Surrogate-model predictions

ML-r2SCAN+rVV10 run on Sn(100) on top of Al-terminated 211 MAX-type Ti2AlC(0001) (remark: this method has passed no lab check, and failed one on pairs that react) finished: interface separation energy = 1.5 J m-2
ML-r2SCAN+rVV10 run on LiBr(110) on a CuCl(110) substrate finished: work of separation per unit area = 0.5 J m-2
ML-r2SCAN+rVV10 run on P6/mmm TaB2(10-11) on I41/amd YSi2(001) finished: work of separation per unit area = 2.5 J m-2
ML-r2SCAN+rVV10 run on P63/mmc K3Bi(0001) on P213 FeSi(100) finished: work of separation per unit area = 0.9 J m-2